Mo3RhV3Zn (#12) by ML-DFT (r2SCAN) -> plasma energy 3.2 eV